# A fitted model's guesses for real and hypothetical materials (not calculations)

Calculations on amorphous zirconium titanium bismuth oxide (Zr0.49Ti0.36Bi0.15O1.925) with ML-r2SCAN+rVV10 (remark: a learned potential made the glass) yield a volumetric mass density of 5.58 g/cm³.